Machine-learning estimates, not calculations

a cubic GaAs(100)/tetragonal LaOBr(001) stack was studied in ML-predicted r2SCAN+rVV10, where its ideal work of separation (W$_{sep}$) equals 0.43 J/m².

Within ML-predicted r2SCAN+rVV10, a cubic ErMg(110)/cubic Na(100) stack is found to have an ideal work of separation (W$_{sep}$) of 0.8 J/m².

Within ML-predicted r2SCAN+rVV10, a tetragonal Ta$_2$B(101)/orthorhombic Sr$_2$Ta$_2$O$_7$(010) stack (remark: this method failed a lab check: work of separation) is found to have an ideal work of separation (W$_{sep}$) of 2.21 J/m².

Within ML-predicted r2SCAN+rVV10, R-3m Ti5Al2C3(0001) on Fd-3m LuIr2(110) is found to have an ideal work of separation (W$_{sep}$) of 5.01 J/m².

a tetragonal Mo$_2$N(001)/cubic HfIr$_3$(100) stack was studied in ML-predicted r2SCAN+rVV10, where its ideal work of separation (W$_{sep}$) equals 4.67 J/m².

P63mc CuI(10-10) on Fm-3m PbS(111) was studied in ML-predicted r2SCAN+rVV10, where its ideal work of separation (W$_{sep}$) equals 0.34 J/m².

an orthorhombic FeAs$_2$(010)/orthorhombic P(010) stack was studied in ML-predicted r2SCAN+rVV10, where its ideal work of separation (W$_{sep}$) equals 0.33 J/m².

Within ML-predicted r2SCAN+rVV10, a cubic Ir(110)/tetragonal Hf$_2$Ge(112) stack is found to have an ideal work of separation (W$_{sep}$) of 5.55 J/m².

P63/mmc Ti(10-10) on Fm-3m Ni(110) was studied in ML-predicted r2SCAN+rVV10, where its ideal work of separation (W$_{sep}$) equals 5.68 J/m².

Within ML-predicted r2SCAN+rVV10, P63/mmc RhTe(10-11) on Fm-3m BaO(100) (remark: this method failed a lab check: work of separation) is found to have an ideal work of separation (W$_{sep}$) of 0.89 J/m².

Al(001)/WO$_3$(010) was studied in ML-predicted r2SCAN+rVV10 (remark: this method failed a lab check: a work of adhesion's change between two substrates), where its separation work equals 1.6 J/m².

C2/c CaGa4O7(100) on Pnma GeSe(100) was studied in ML-predicted r2SCAN+rVV10, where its ideal work of separation (W$_{sep}$) equals 0.85 J/m².

a tetragonal Mo$_2$N(001)/cubic InP(110) stack was studied in ML-predicted r2SCAN+rVV10 (remark: this method failed a lab check: work of separation), where its ideal work of separation (W$_{sep}$) equals 2.09 J/m².

Within ML-predicted r2SCAN+rVV10, a tetragonal MoO$_2$(001)/tetragonal Nb$_5$Se$_4$(100) stack is found to have an ideal work of separation (W$_{sep}$) of 0.84 J/m².

P-3m1 Ta2C(10-10) on Pm-3m NbO(100) was studied in ML-predicted r2SCAN+rVV10, where its ideal work of separation (W$_{sep}$) equals 5.2 J/m².

a tetragonal Mn$_2$Au(110)/hexagonal WC(10$\bar{1}$0) stack was studied in ML-predicted r2SCAN+rVV10, where its ideal work of separation (W$_{sep}$) equals 3.56 J/m².

Within ML-predicted r2SCAN+rVV10, a tetragonal Hf$_3$Si$_2$(111)/trigonal SrMg$_2$As$_2$(0001) stack (remark: this method failed a lab check: work of separation) is found to have an ideal work of separation (W$_{sep}$) of 1.5 J/m².

Within ML-predicted r2SCAN+rVV10, a tetragonal MnGa(001)/cubic Ac(111) stack is found to have an ideal work of separation (W$_{sep}$) of 2.31 J/m².

an orthorhombic Nb$_2$C(100)/cubic VTc(110) stack was studied in ML-predicted r2SCAN+rVV10, where its ideal work of separation (W$_{sep}$) equals 3.85 J/m².

Within ML-predicted r2SCAN+rVV10, Pm-3n Nb3Au(111) on Fm-3m NiSi2(111) is found to have an ideal work of separation (W$_{sep}$) of 3.72 J/m².

Within ML-predicted r2SCAN+rVV10, I4/mcm W5Si3(100) on Cmcm NiB(111) is found to have an ideal work of separation (W$_{sep}$) of 2.79 J/m².

a cubic LiZnN(110)/monoclinic TiS$_3$(001) stack was studied in ML-predicted r2SCAN+rVV10, where its ideal work of separation (W$_{sep}$) equals 0.61 J/m².

Within ML-predicted r2SCAN+rVV10, P-3m1 SrMg2Bi2(0001) on P4/nmm LaCuOS(101) is found to have an ideal work of separation (W$_{sep}$) of 1.02 J/m².

Fm-3m LaBi(100) on P42/mnm SnO2(100) was studied in ML-predicted r2SCAN+rVV10 (remark: this method failed a lab check: work of separation), where its ideal work of separation (W$_{sep}$) equals 1.52 J/m².